Rb₂Rh₂USe₆(110) slab in C2/m by ML-r²SCAN+rVV10 => surface energy 0.5 J/m²
potassium osmate(VI) (K₂OsO₄) in Pbam by ML-r²SCAN and r²SCAN+rVV10 => static dielectric constant 10
Ba₄SrBe₄W₃N₁₂ in P31c by ML-r2SCAN => mean electron effective mass 1.3 electron masses
Sc₃Mn₃In₃IrPd₂Pt in P-6m2 by ML-r2SCAN => plasma frequency 2.9 eV
Ba₅Pu₂NiAg₂N₅ in P4/nmm by ML-r2SCAN => plasma frequency 1.6 eV
Pb(111) deposited on tugarinovite-structured MoO₂(100) by ML-r²SCAN+rVV10 (remark: this method failed a lab check) => work of separation 0.7 J/m²
Pt₅InSb in P4/mmm by ML-PBEsol => predicted band gap 0.0 eV
VCr(111) slab in Cmmm by ML-BEEF-vdW, on RPBE's structures => adsorption energy of O by BEEF-vdW -2.4 eV
Sr₂LaPaP₄ in P2/m by ML-r²SCAN+rVV10 => mean electron effective mass 0.4 electron masses
a-Ge₁₄Te₆₉Se₁₇ by ML-r²SCAN+rVV10 (remark: a learned potential made the glass) => formation energy 0.0 eV/atom
Tb₄Ru₃Cu(105) slab in P4/mmm by ML-r2SCAN => surface energy 1.5 J/m²
Si0.0625Ge0.9375/Zn0.0625Mg0.9375S on Si(110) by ML-HSE06+SOC (remark: this method failed a lab check) => hole barrier from the first layer into the second 2.5 eV
amorphous SiO₂/HfO₂ with a mixed-oxide dipole layer (75% W, 25% Ta) by ML-r2SCAN (remark: a learned potential made the glass; this method failed a lab check; the HfO2 is largely crystalline) => threshold shift -0.22 V
Ca₄TaRu₆RhO₂₃ in I23 by ML-r2SCAN => electronic permittivity 9
cobalt metal (Co) in P6₃/mmc, single ruthenium impurity atom by ML-r2SCAN => heat of solution from its element 0.7 eV
Hf₃Ru₃SiP₂(010) slab in Pm by ML-r2SCAN => surface energy 2.3 J/m²
Nb₂InSb₂S₂ in P2/m by ML-r2SCAN => bulk modulus 56 GPa
Bi₂S₅ in Cc by ML-r²SCAN+rVV10 => predicted band gap 1.3 eV
Mg₂Sn(111) grown on RbNdS₂(0001) by ML-r²SCAN+rVV10 with HSE06 band edges (remark: 4f levels left out) => valence offset (film less substrate) 1.0 eV
Au3Zn2Al in Cmmm by ML-r2SCAN => shear modulus 26 GPa
Tl(ClO4)3 in P63/m, (10-10) surface, from the bulk band edges by ML-r2SCAN => ionization potential 9.4 eV
Pd(100)/monolayer BiOCl contact by ML-r²SCAN+rVV10 with HSE06 band edges (remark: this method failed a lab check) => electron barrier 0.0 eV
CuAu(101) deposited on GeO₂(100) (rutile type) by ML-r²SCAN+rVV10 with HSE06 band edges => electron barrier -0.2 eV
BeMgIrO₆ in P-1 by ML-r²SCAN+U => formation energy -1.5 eV per atom
HfSn2Se2S2 in C2/m by ML-r2SCAN => mean electron effective mass 0.5 electron masses
junction between GaN and InₓAl₁₋ₓN (x = 0.3125) grown on ZnO(10−10) by ML-HSE06+SOC (remark: this method failed a lab check) => hole barrier from the first layer into the second 0.1 eV
junction between β-Al₀.₂₅In₀.₂₅Ga₁.₅O₃ and β-(AlₓGa₁₋ₓ)₂O₃ (x = 0.75) grown on β-Ga₂O₃(−201) by an ML model of a dielectric-dependent hybrid+SOC (remark: this method failed a lab check) => hole barrier from the first layer into the second 0.5 eV
ordered Zr₀.₅Ti₀.₅VSiC in I4mm by ML-r²SCAN+rVV10 => predicted band gap 0.0 eV
Au₃Mg/Al₂O₃ gate stack by ML-r2SCAN (remark: a learned potential made the glass; this method failed a lab check) => effective work function 4.2 eV
Zn4O3S in P-43m, O on S's site, in the growth that favours it most by ML-r²SCAN with HSE06 band edges (remark: further charges may be stable) => formation energy with Fermi level in mid gap 0.2 eV
Au₃Zr/HfO₂ gate stack by ML-r2SCAN (remark: a learned potential made the glass; this method failed a lab check) => effective work function 3.9 eV
ordered Sn₀.₇₅Ge₀.₂₅S(11-20) slab in R3m, from the bulk band edges by ML-HSE06 => ionization potential 4.7 eV